Predictions of a model fitted to DFT for materials that may not exist (not simulated directly)

CoRu (Pmma), cobalt vacancy diffusion, path: the easiest by ML-r2SCAN on a learned potential's paths => migration barrier 1.5 eV
Mg3Mn6P2O16 (P21/c), Mg migration by the vacancy mechanism, charge: 2, path: the easiest by ML-r2SCAN+U on a learned potential's paths => migration barrier 1.5 eV
Na4Al6Te3S12 (Cc), Te_i diffusion, ion charge: 1, path: the easiest by ML-HSE06 on a learned potential's paths => migration barrier 0.6 eV
Y3LiGeS7 (P63), Li migration by the interstitial mechanism, charge: 1, path: the easiest by ML-r2SCAN on a learned potential's paths => migration barrier 0.4 eV
Y5CuBi3 (P6_3/mcm), Y_i diffusion, path: the easiest by ML-r2SCAN+rVV10 on a learned potential's paths => migration barrier 0.6 eV
YSb3Te6 (Immm), Te_i diffusion, path: the easiest by ML-HSE06 on a learned potential's paths => migration barrier 0.3 eV
GeS (Iba2), germanium vacancy diffusion, ion charge: 2, path: the easiest by ML-r2SCAN+rVV10 on a learned potential's paths => migration barrier 0.7 eV
Ba3SrTi4S12 (I4mm), S migration by the vacancy mechanism, charge: -2, path: the easiest by ML-HSE06 on a learned potential's paths => migration barrier 0.6 eV
Ba3Al3VSi2O14 (P321), barium vacancy diffusion, ion charge: 2, path: the easiest by ML-r2SCAN on a learned potential's paths => migration barrier 1.7 eV
Cu2ZnSnS4 (I-42m), Cu migration by the vacancy mechanism, charge: 1, path: the easiest by ML-r2SCAN on a learned potential's paths => migration barrier 1.1 eV
Sr8La6Nb4O27 (R-3), strontium vacancy diffusion, ion charge: 2, path: the easiest by ML-HSE06 on a learned potential's paths => migration barrier 1.1 eV
BiCdSbO6 (P312), antimony vacancy diffusion, ion charge: 2, path: the easiest by ML-HSE06 on a learned potential's paths => migration barrier 2.3 eV
La5CuSb3 (P6_3/mcm), La_i diffusion, path: the easiest by ML-r2SCAN+rVV10 on a learned potential's paths => migration barrier 0.5 eV
MoSi2 (P6222), Si migration by the interstitial mechanism, path: the easiest by ML-r2SCAN on a learned potential's paths => migration barrier 0.7 eV
CdZnAs4 (P2_1/c), zinc vacancy diffusion, ion charge: 2, path: the easiest by ML-HSE06 on a learned potential's paths => migration barrier 1.4 eV
CuPdSe4 (P2/c), Se_i diffusion, path: the easiest by ML-r2SCAN on a learned potential's paths => migration barrier 0.4 eV